Approximate values: calculated results with some random noise added.

Result for substitutional Sb at Ge site 4 (4 Ge nearest neighbors) in layer 2 of the a-Ti<sub>0.50</sub>(Si,Ge)0.50/Si<sub>0.5</sub>Ge<sub>0.5</sub> interface (sample 15), approximate r²SCAN (VASP, relaxed, force limit: 0.01, spin orbit: False) level, electron injection barrier shift: -0.54 eV.
Density functional theory with approximate hybrid DFT (HSE06) puts the binding energy (isolated defects minus complex) for neutral pair from neutral constituents for substitutional Ti on the Hf site adjacent to substitutional Mg on the Hf site in HfO<sub>2</sub> (hafnium oxide) (Pca2<sub>1</sub>, no. 29) (remark: the host may rearrange around Mg_Hf–Ti_Hf(0); the host may rearrange around Mg_Hf(0)) at 0.7 eV.
With exchange and correlation described by approximate hybrid DFT (HSE06), the migration energy along [1 -1 -1] for Cu diffusing interstitially in Y<sub>3</sub>Al<sub>5</sub>O<sub>12</sub> (YAG) (Ia-3d, no. 230, garnet, charge state +2, unpaired electrons: 1) is 0.28 eV.
In the approximate DFT (r2SCAN) description of Te substituting for As at the Al<sub>0.25</sub>Ga<sub>0.75</sub>As/GaAs(001) heterointerface (1.56 x 10^14 cm^-2), the dopant energy on the As sublattice deep inside Al<sub>0.25</sub>Ga<sub>0.75</sub>As, relative to the primary interface site is about -0.04 eV.
